| crystal | symmetry | case | method | remark | result |
|---|---|---|---|---|---|
| Nb3Cu gate on ZrO2 | - | - | ML-r2SCAN | a learned potential made the glass | unrelaxed work of separation 2.86 J/m² |
| amorphous Ta46S36Y13Sr5 oxide | - | - | an ML model of a learned potential | - | density 5.15 g/cm³ |
| MgSiN2(010) covered by Y4C5(110) | - | - | ML-r2SCAN+rVV10 | this method failed a lab check | work of separation 1.64 J/m² |
| ordered In0.25Sc0.75N (230) | Pmn21 | - | ML-r2SCAN | - | surface energy 1.57 J/m² |
| Na3NdBi | P4/nmm | neutral Na vacancy, Na-rich | ML-r2SCAN | - | formation energy 0.21 eV |
| Cs2CaHgF6 | Fm-3m | - | ML-HSE06 | - | predicted band gap 5.43 eV |
| amorphous Hf51Zn49 oxide | - | - | ML-r2SCAN | a learned potential made the glass | static dielectric constant 17.2 |
| a-SiO2/a-HfO2 (oxide layer: 75% Ga + 25% Ba) | - | - | ML-r2SCAN | a learned potential made the glass; this method failed a lab check; the HfO2 is largely crystalline | threshold shift -0.409 V |